Learned estimates of DFT results for known or invented materials (not simulated directly).

[ML-r²SCAN] Be₂CON₂ (Fmm2, no. 42), neutral missing O atom (v_O), O-rich chemical potentials: total magnetic moment change ΔM = 0.00 μB
[ML-r2SCAN+U] CdPdF6 (R-3), neutral Cd vacancy, Cd-rich: total magnetic moment change ΔM = 1.91 μB
[ML-r²SCAN] V₃Si (trivanadium silicide) (R3̄, no. 148), neutral missing Si atom (Va_Si), Si-rich chemical potentials: total magnetic moment change ΔM = 0.00 μB
[ML-r²SCAN] Ba₅Ge₈O₂₁ (C2/c, no. 15), neutral missing O atom (v_O), O-rich chemical potentials: total magnetic moment change ΔM = 0.00 μB
[ML-r²SCAN] Mg₂Rh₅GaCo₂ (P4/mbm, no. 127), neutral missing Co atom (v_Co), Co-rich chemical potentials: total magnetic moment change ΔM = -1.71 μB
[ML-r2SCAN+U] PbV₄O₉ (P4/n, no. 85), neutral missing vanadium atom (Va_V), V-rich chemical potentials: total magnetic moment change ΔM = 1.22 μB
[ML-r2SCAN+rVV10] SmOBr (samarium oxybromide) (P4/nmm, no. 129), neutral missing Br atom (v_Br), Br-rich chemical potentials (remark: 4f moments left out): total magnetic moment change ΔM = 0.98 μB
[ML-r2SCAN+U] Ca₂CrSbO₆ (C2/m, no. 12), neutral missing Ca atom (v_Ca), Ca-rich chemical potentials: total magnetic moment change ΔM = 0.16 μB
[ML-r²SCAN] Li₂ZnNb₄O₁₂ (P1, no. 1), neutral missing Li atom (v_Li), Li-rich chemical potentials: total magnetic moment change ΔM = 0.99 μB
[ML-r²SCAN] BaNi₂Si₂ (Cmcm, no. 63), neutral missing Ni atom (v_Ni), Ni-rich chemical potentials: total magnetic moment change ΔM = 0.00 μB
[ML-r²SCAN] Ca₃(VO₄)₂ (Ima2, no. 46), neutral missing vanadium atom (Va_V), V-rich chemical potentials: total magnetic moment change ΔM = 0.96 μB
[ML-r2SCAN+rVV10] Pr₉In₂As₈ (R3̄m, no. 166), neutral missing In atom (v_In), In-rich chemical potentials (remark: 4f moments left out): total magnetic moment change ΔM = -0.02 μB
[ML-r²SCAN] Ni₄GaV₃ (Pmmm, no. 47), neutral missing vanadium atom (Va_V), V-rich chemical potentials: total magnetic moment change ΔM = 2.00 μB
[ML-r²SCAN] LuMnGe2 (Cmmm), neutral Lu vacancy, Lu-rich: total magnetic moment change ΔM = 0.02 μB
[ML-r²SCAN] BeZn₃Se₄ (I4̄2m, no. 121), neutral missing Zn atom (v_Zn), Zn-rich chemical potentials: total magnetic moment change ΔM = 0.12 μB
[ML-r²SCAN] La₃Ni₄Ge₄ (Immm, no. 71), neutral missing Ni atom (v_Ni), Ni-rich chemical potentials: total magnetic moment change ΔM = 0.00 μB
[ML-r2SCAN+U] Sr₂MgWO₆ (strontium magnesium tungstate) (P1̄, no. 2), neutral missing Sr atom (v_Sr), Sr-rich chemical potentials: total magnetic moment change ΔM = 0.19 μB
[ML-r²SCAN] V₅S₈ (pentavanadium octasulfide) (C2/m, no. 12), neutral missing S atom (Va_S), S-rich chemical potentials: total magnetic moment change ΔM = 1.77 μB
[ML-r²SCAN] K₃GdSi₂O₇ (P6₃/mcm, no. 193), neutral missing K atom (v_K), K-rich chemical potentials: total magnetic moment change ΔM = 0.08 μB
[ML-r²SCAN] Sr₂As₂O₇ (strontium pyroarsenate) (Cmcm, no. 63), neutral missing As atom (v_As), As-rich chemical potentials: total magnetic moment change ΔM = 1.00 μB
[ML-r²SCAN] Ba2Zn3CuSi3Rh (I-4m2), neutral Zn vacancy, Zn-rich: total magnetic moment change ΔM = -0.01 μB
[ML-r2SCAN+rVV10] Sr5In4Te4S7 (P21/c), neutral Te vacancy, Te-rich: total magnetic moment change ΔM = 0.00 μB
[ML-r²SCAN] Al₅O₆(BO₃) (Cmc2₁, no. 36), neutral missing B atom (v_B), B-rich chemical potentials: total magnetic moment change ΔM = 1.00 μB
[ML-r²SCAN] Be₂Ge₂As₃N (C2, no. 5), neutral missing Be atom (v_Be), Be-rich chemical potentials: total magnetic moment change ΔM = 0.00 μB
[ML-r²SCAN] Co₂NiGe₃ (C2/m, no. 12), neutral missing Ni atom (v_Ni), Ni-rich chemical potentials: total magnetic moment change ΔM = 0.00 μB
[ML-r²SCAN] Sr₃SnO₄(O₂) (P2₁/c, no. 14), neutral missing Sr atom (v_Sr), Sr-rich chemical potentials: total magnetic moment change ΔM = 1.29 μB
[ML-r2SCAN+rVV10] Ge₃Se₂S₄ (Ibam, no. 72), neutral missing Ge atom (v_Ge), Ge-rich chemical potentials: total magnetic moment change ΔM = -0.01 μB
[ML-r²SCAN] LaIr₂Si₂ (P2₁/c, no. 14), neutral missing Si atom (v_Si), Si-rich chemical potentials: total magnetic moment change ΔM = 0.00 μB
[ML-r²SCAN] Ba₅La₅Mg₃Ga₃Ni₄ (P2₁/m, no. 11), neutral missing Ni atom (v_Ni), Ni-rich chemical potentials: total magnetic moment change ΔM = 0.01 μB
[ML-r²SCAN] DyW₆Ge₆ (P6/mmm, no. 191), neutral missing W atom (v_W), W-rich chemical potentials (remark: 4f moments left out): total magnetic moment change ΔM = 0.00 μB
[ML-r²SCAN] TaFeIrAl (F4̄3m, no. 216), neutral missing Ir atom (v_Ir), Ir-rich chemical potentials: total magnetic moment change ΔM = 0.46 μB
[ML-r²SCAN] TiMn₂Rh₉ (P4/mmm, no. 123), neutral missing Mn atom (v_Mn), Mn-rich chemical potentials: total magnetic moment change ΔM = 3.84 μB